Machine-learning estimates, not calculations

We ran ML-predicted HSE06 on Ta hopping via vacancies in ZrO2 [P42/nmc] (tetragonal, on Zr's site, paired with a vacancy of Zr, charge -3) and found that its diffusion barrier is 3.54 eV.

We ran ML-HSE06 on the -5 state of Li(Ga) diffusing via V(Ga) in GaAs (zinc-blende) and found that its activation energy for migration is 1.77 eV.

When Cd on Ga's site next to S on O's site in β-Ga2O3 is calculated with ML-estimated HSE06, the pair binding energy at total charge +1 is 1.02 eV.

We ran surrogate r2SCAN on Ar on interstitial sites in charge state 0 in cuprite Cu2O and found that its energy barrier for diffusion (excluding formation) is 0.29 eV.

We ran ML-HSE06 on the first-neighbour pair formed by Na on the Sn sublattice and an extra F atom between lattice sites in rutile SnO2 and found that its pair binding energy for a Fermi level at the conduction band's bottom is -0.63 eV.

We ran surrogate HSE06 on B on Si's site next to Ta on Si's site in β-Si3N4 (remark: shallow levels aren't counted) and found that its transition level above valence band (+1/0) is 0.23 eV.

When the nearest-neighbour pair of Cr at an interstitial site and one Be atom in an interstitial position in InGaZnO4 [P2/m] (an ordered alloy) is calculated with ML-HSE06, the reaction energy gain for Be_i(+2) + Cr_i(+2) → Be_i–Cr_i(+4) is -0.95 eV.

We ran estimated HSE06 on the first-neighbour pair formed by the Li interstitial and a single Ga atom replacing O in wurtzite ZnO (remark: shallow levels aren't counted) and found that its depth of the +2/0 level below the CBM is 1.22 eV.

When a complex of N on the S site and P substituting for W in bulk 2H-WS2 is calculated with ML-predicted HSE06, the binding energy (positive if they attract) (N_S(0) + P_W(0) → N_S–P_W(0)) is 0.26 eV.

When S on O's site next to interstitial O in theta-Al2O3 [C2/m] is calculated with ML-HSE06, the fixed-charge binding energy for S_O(+3) + O_i(+1) → S_O–O_i(+4) is 2.15 eV.

When oxygen migration by the interstitial mechanism in Ge [Fd-3m] (diamond-cubic, charge -2) is calculated with ML-estimated HSE06, the rate-limiting migration barrier is 1.39 eV.

We ran estimated HSE06 on Te on Si's site next to interstitial Cr in silicon (remark: shallow levels aren't counted) and found that its +2/+1 level relative to the VBM is 0.47 eV.

We ran surrogate HSE06 on a vacant Hf site in the first coordination shell of the Hf vacancy in monoclinic HfO2 [P21/c] and found that its defect-pair binding energy for v_Hf(-1) + v_Hf(-1) → v_Hf–v_Hf(-2) is 1.62 eV.

We ran ML-predicted HSE06 on Lu on B's site next to interstitial Li in zinc-blende BAs and found that its binding energy for E_F pinned at the valence band's top is 0.41 eV.

When a complex of Ni occupying one La site and an interstitial H atom at nearest-neighbour separation in rhombohedral LaAlO3 is calculated with ML-predicted HSE06 (remark: shallow levels aren't counted), the 0/-1 charge-state transition energy above the VBM is 4 eV.

When As at a site normally held by In with the Sn-on-In substitution as its nearest neighbour in zinc-blende InP is calculated with estimated HSE06 (remark: shallow levels aren't counted), the transition level above valence band (+2/+1) is 0.54 eV.

We ran estimated HSE06 on the Ag_Ti-S_O pair in anatase TiO2 and found that its binding energy of the -1 complex is 1.45 eV.

When the -1 state of mobile interstitial Ta in SiGe, ordered as zinc blende (the real alloy is random) is calculated with estimated r2SCAN, the migration enthalpy is 1.96 eV.

We ran estimated HSE06 on a nearest-neighbor pair of substitutional indium on the germanium sublattice and beryllium on the germanium site in alpha-quartz GeO2 [P3121] (remark: shallow levels aren't counted) and found that its -2/-3 charge-state transition energy above the VBM is 4 eV.

When Zr at a site normally held by Sn next to substitutional C on the O site in litharge-type SnO is calculated with ML-HSE06, the binding energy when E_F lies at the valence band's top is 0.34 eV.

When the 1NN complex of substitutional La on the In site with B at a site normally held by In in bixbyite In2O3 [Ia-3] is calculated with ML-predicted HSE06 (remark: shallow levels aren't counted), the thermodynamic charge transition level (+1/0) from the valence band is 0.81 eV.

When a nearest-neighbor pair of Pd replacing a C atom and As at a Si site in 3C-SiC [F-43m] is calculated with ML-estimated HSE06, the binding energy, neutral complex from neutral partners is 1.83 eV.

We ran ML-estimated HSE06 on the Mo_Y substitutional defect next to interstitial Ni in cubic Y2O3 [Ia-3] and found that its energy gain upon Mo_Y(0) + Ni_i(0) → Mo_Y–Ni_i(0) is 0.72 eV.

When Ge on C's site next to interstitial F in C [Fd-3m] is calculated with ML-estimated HSE06 (remark: shallow levels aren't counted), the transition level above valence band (0/-1) is 0.68 eV.

When the -1 state of the Fe_Zn–V_Zn complex in zinc-blende ZnSe is calculated with ML-predicted HSE06, the migration barrier is 1.34 eV.

We ran estimated HSE06 on one Be atom in place of a host Ga atom and Ti occupying one Ga site side by side in wurtzite GaN and found that its fixed-charge binding energy (q = 0) is 0.58 eV.

When a B_Zr substitution paired with an extra, interstitial nitrogen atom in HfZrO4 [Pc] (an ordered alloy) is calculated with estimated HSE06, the binding energy of the -3 complex is 0.67 eV.

When a complex of the O vacancy and a Mn interstitial in rock-salt MgO is calculated with surrogate HSE06, the binding energy in the neutral charge state is 1.05 eV.

We ran ML-estimated HSE06 on a K_i interstitial beside a Cl atom at an interstitial site in zinc-blende CdTe (remark: shallow levels aren't counted) and found that its (+2/0) level measured from the valence band maximum is 0.26 eV.

When Na on Ga's site next to Nb on Ga's site in cubic GaP is calculated with estimated HSE06, the binding energy with the Fermi level at the conduction band's bottom is -0.01 eV.

We ran ML-HSE06 on the Sb_Sc substitutional defect in the first coordination shell of the Be_Sc substitutional defect in cubic Sc2O3 (remark: shallow levels aren't counted) and found that its transition level for +2/+1 relative to the VBM is 0.6 eV.

When a Li interstitial beside a C interstitial in 2H-WSe2 [P63/mmc] is calculated with surrogate HSE06, the pair binding energy at total charge +2 is -0.12 eV.